According to ML-r2SCAN, crystalline V3OsC4 on HfO2, with 4.5 O/nm² at the interface (remark: a learned potential made the glass; this method failed a lab check) has an effective gate work function φm,eff of 4.3 eV. According to ML-r2SCAN, ThSn3 (space group Pm-3m) has a bulk modulus of 74 GPa. According to ML-r2SCAN+rVV10, Pr6Ge3Pt2S4O12 (space group P31m) has an isotopically pure average lattice thermal conductivity at 300 K (r2SCAN, BTE) of 2.5 W/m·K. According to ML-r2SCAN, the (110) facet of strontium magnesium nitride Sr2MgN2 (space group Ibam) has a surface energy γ of 0.8 J/m^2. According to ML-r2SCAN, non-crystalline Nb0.67Ge0.33O2.335 (remark: a learned potential made the glass) has an ε(0) of 15. At the ML-r2SCAN level, non-crystalline Si0.81Mg0.19O1.81 (remark: a learned potential made the glass) shows a form. energy of -2.9 eV/atom. According to ML-r2SCAN+U, the magnesium molybdenum oxide Mg3Mo3O8 (space group R-3m) has a shear modulus μ of 61 GPa. According to ML-r2SCAN+rVV10 with HSE06 band edges, H at an interstitial site in beryllium chloride BeCl2 (space group Ibam) (in the growth that favours it most) (remark: further charges may be stable) has a formation energy with the Fermi level at midgap of 2.9 eV. According to ML-r2SCAN, Ca7LaDyMg7Zn8 (space group I4/mmm) has a formation energy of -0.2 eV/atom. At the ML-r2SCAN+rVV10 level, Ba6Cu3B3As8W (space group P-1) shows a mh* of 1.2 m0. At the ML-HSE06 + spin-orbit coupling level, the In0.4375Ga0.5625As0.625P0.375/Al0.625In0.375As heterojunction, strained to GaAs (001) (remark: this method failed a lab check) shows a valence band offset Ev(In0.4375Ga0.5625As0.625P0.375) − Ev(In0.375Al0.625As) of 0.1 eV. At the ML-r2SCAN level, a neutral vacancy on the Fe sublattice in scandium iron rhodium boride Sc2FeRh5B2 (space group P2/m) (Fe-rich) shows an energy of formation of 1.3 eV. According to ML-r2SCAN, the bismuth indium oxide BiInO3 (space group Pma2) (remark: without LO-TO splitting) has a highest Γ-point phonon frequency of 604 cm-1. At the ML-DD-RSH-CAM level, Mn on In's site in InZr2TiN5 (space group Cmcm) (remark: further charges may be stable) shows a trap level Et − Ev (-/0) of 0.8 eV. At the ML-r2SCAN+rVV10 with HSE06 band edges level, the single-layer α-In2Se3 (octahedral In down)/W(110) interface (remark: this method failed a lab check) shows a ΦBn of 0.2 eV. According to ML-r2SCAN+rVV10 with HSE06 band edges, Cl incorporated on the O sublattice in Ba2OS (space group P3m1) (in the growth that favours it most) (remark: further charges may be stable) has a formation energy with the Fermi level at midgap of -0.4 eV. At the ML-r2SCAN level, the Hf-Zn-Cr compound Hf2ZnCr2 (space group C2/m) shows a predicted energy band gap of 0.0 eV. According to ML-r2SCAN+rVV10, NaCuHf2O4·8H2O (space group P-1) has a predicted energy band gap of 2.2 eV. According to ML-HSE06, Ti2BeGe3N7 (space group P1) has an optical permittivity ε_opt of 6.3. At the ML-r2SCAN level, CaGaBi2 (space group C2/c) shows a formation energy of -0.4 eV/atom. According to ML-r2SCAN+rVV10, R-3m Bi2Se3(0001) on Fm-3m BaS(100) (remark: this method failed a lab check) has a work of separation (WoS) of 0.3 J/m^2. According to ML-r2SCAN, the (010) facet of silver niobium oxide Ag2Nb4O11 (space group Cc) has an ionization potential (IP) of 6.7 eV. According to ML-HSE06 + spin-orbit coupling, the Al0.625In0.375As/In0.5Al0.0625Ga0.4375Sb heterojunction, strained to GaSb (110) (remark: this method failed a lab check) has a valence band offset Ev(In0.375Al0.625As) − Ev(In0.5Al0.0625Ga0.4375Sb) of -0.9 eV. According to ML-r2SCAN+rVV10, Cu3Ge2AsSe6 (space group P2/m) has a predicted energy band gap of 0.0 eV. At the ML-r2SCAN with HSE06's shift level, non-crystalline hafnium lutetium oxynitride (Lu/(Hf+Lu) = 0.15, N/(N+O) = 0.41) (remark: a learned potential made the glass; this method failed a lab check) shows a predicted Tauc bandgap Eg of 3.4 eV. At the ML-r2SCAN level, the La-Sn-Pd-Au compound La6SnPd6Au2 (space group I4/mmm) shows a ħω_p of 3.0 eV. According to ML-r2SCAN, the (010) facet of hafnium tin oxide HfSnO4 (space group P21/c) (from the bulk band edges) has an ionization potential (IP) of 8.0 eV. According to ML-PBEsol+U, the tantalum molybdenum oxide TaMoO5 (space group P4/n) has an optical permittivity ε_opt of 5.0. At the ML-HSE06 + spin-orbit coupling level, the In0.125Al0.8125Ga0.0625P/Al0.3125In0.6875P heterojunction, strained to In0.3125Al0.25Ga0.4375As (110) (remark: this method failed a lab check) shows a conduction band offset Ec(In0.6875Al0.3125P) − Ec(In0.125Al0.8125Ga0.0625P) of 0.3 eV. At the ML-r2SCAN level, non-crystalline Ti0.71Ta0.13La0.08Si0.08O2.025 (remark: a learned potential made the glass) shows a form. energy of -2.9 eV/atom. According to ML-TASK, the rubidium protactinium titanium oxide Rb3Pa4Ti2O13 (space group Im-3m) has a predicted energy band gap of 0.0 eV. According to ML-r2SCAN+rVV10 with HSE06 band edges, the single-layer SnO/Ti(10-11) interface (remark: this method failed a lab check) has a ΦBn of 1.7 eV.